Estimates, from a fitted model

For each compound: ML-estimated fundamental gap [electronvolts]; ML-estimated energy of formation [eV/atom]; ML-estimated Debye temperature Θ_D [K]; ML-estimated coefficient of thermal conductivity [W/(m K)]
BaEr2Si3Te0.5O9.5 (#11): 4.68 -3.38 399 2.0
Zn0.53Mg0.47Ga2O4: 4.72 -2.34 566 7.8
Ag4Bi2Se5: 0.43 -0.22 153 0.29
Bi1.11Sb0.89YO4Cl: 2.25 -2.21 313 1.7
In1.7Sn0.3O3: 3.52 -1.90 424 5.8
Cs2SnI4.1Br1.9: 1.47 -1.18 102 0.38
SrSm2Ti3O10: 3.34 -3.55 519 1.5
Ti0.97Fe0.03O2: 3.13 -3.23 726 6.9
Li4SmMg2I3Br8: 4.40 -1.73 173 0.50
Tl4Zn3Ge3Cu6S14: 2.10 -0.53 265 0.9
Na0.3K0.7C6O9NH10S: 4.12 -0.75 292 1.5
Cs3Tb1.88Sb0.12Br9: 4.13 -2.14 130 0.41
EuS0.3Te0.7: 1.88 -2.07 202 1.8
CaCu2S4Sn: 1.86 -0.90 264 1.6
F2H3I: 5.95 -1.05 147 1.4
NaFe3F10: 3.65 -2.62 392 3.0
KTlGeI4: 1.87 -0.79 113 0.31
SrS0.25Te0.75: 3.54 -2.07 222 3.5
K4(TiSe5)3: 1.42 -0.97 183 0.9
Ga2Nd4S10Zn: 2.72 -1.79 295 1.2
PSe0.7S1.3: 2.64 -0.26 173 2.6
LaFeMoO6: 2.12 -2.49 378 2.7
GdSI: 3.56 -2.05 170 1.3
CsLaSiS4: 4.03 -1.74 208 0.9